Compound & Functional & Remark & Hole barrier from the first layer into the second [eV] \\
\hline
SrSnO3/BiScO3 on KTa0.5Nb0.5O3(001) & an ML model of a dielectric-dependent hybrid+SOC & this method failed a lab check & -1.5 \\
β-Al0.5In0.25Ga1.25O3/β-Al1.25In0.25Ga0.5O3 on β-Al0.75In0.5Ga0.75O3(010) & an ML model of a dielectric-dependent hybrid+SOC & this method failed a lab check & 0.2 \\
KNbO$_3$/KNb$_{0.25}$Sb$_{0.75}$O$_3$ heterostructure, strained to LaInO$_3$ (001) & an ML model of a dielectric-dependent hybrid+SOC & this method failed a lab check & 0.4 \\
β-(Al$_{0.75}$Ga$_{0.25}$)$_2$O$_3$/β-Al$_{0.75}$In$_{0.25}$GaO$_3$ heterostructure, strained to β-Al$_{0.25}$Ga$_{1.75}$O$_3$ (001) & an ML model of a dielectric-dependent hybrid+SOC & this method failed a lab check & -0.3 \\
KTaO3/BiAlO3 on La0.5Bi0.5Al0.75Sc0.25O3(001) & an ML model of a dielectric-dependent hybrid+SOC & this method failed a lab check & -0.9 \\
SrZr$_{0.75}$Hf$_{0.25}$O$_3$/SrGeO$_3$ heterostructure, strained to Ca$_{0.5}$Pb$_{0.5}$HfO$_3$ (001) & an ML model of a dielectric-dependent hybrid+SOC & this method failed a lab check & -0.7 \\
β-Al$_{0.5}$In$_{0.25}$Ga$_{1.25}$O$_3$/β-(Al$_{0.375}$Ga$_{0.625}$)$_2$O$_3$ heterostructure, strained to β-Al$_{1.5}$In$_{0.5}$O$_3$ ($\bar{2}$01) & an ML model of a dielectric-dependent hybrid+SOC & this method failed a lab check & 0.2 \\
KTa$_{0.25}$Nb$_{0.75}$O$_3$/Ba$_{0.5}$Sr$_{0.5}$ZrO$_3$ heterostructure, strained to SrSnO$_3$ (001) & an ML model of a dielectric-dependent hybrid+SOC & this method failed a lab check & 0.5 \\
La$_{0.5}$Bi$_{0.5}$Sc$_{0.75}$In$_{0.25}$O$_3$/SrZrO$_3$ heterostructure, strained to GdScO$_3$ (001) & an ML model of a dielectric-dependent hybrid+SOC & this method failed a lab check & 1.3 \\
CaSnO$_3$/Ca$_{0.5}$Pb$_{0.5}$Hf$_{0.5}$Ti$_{0.5}$O$_3$ heterostructure, strained to AgTaO$_3$ (001) & an ML model of a dielectric-dependent hybrid+SOC & this method failed a lab check & -2.0 \\
β-Al1.5In0.25Ga0.25O3/β-Al0.5In0.25Ga1.25O3 on β-Al1.5In0.5O3(−201) & an ML model of a dielectric-dependent hybrid+SOC & this method failed a lab check & -0.4 \\
CaHf$_{0.75}$Sn$_{0.25}$O$_3$/SrTiO$_3$ heterostructure, strained to PrScO$_3$ (001) & an ML model of a dielectric-dependent hybrid+SOC & this method failed a lab check & -0.9 \\